Machine-learning estimates, not calculations

Within surrogate r2SCAN+rVV10, a Pd (100) (Fm-3m)/PbS (100) (Fm-3m) junction (remark: this method failed a lab check: work of separation) is found to have a work of separation W_sep of 2.09 J/m².
Within surrogate r2SCAN+rVV10, a MgCu₂ (111) (Fd-3m)/Ti₃Al (0001) (P6₃/mmc) junction is found to have a work of separation W_sep of 3.89 J/m².
Within surrogate r2SCAN+rVV10, a PrPt₂ (111) (Fd-3m)/NiSi₂ (111) (Fm-3m) junction is found to have a work of separation W_sep of 3.06 J/m².
Within surrogate r2SCAN+rVV10, Ce(111) on HfN(110) (rock salt structure) (remark: this method has passed no lab check, and failed one on pairs that react) is found to have a work of separation W_sep of 3.53 J/m².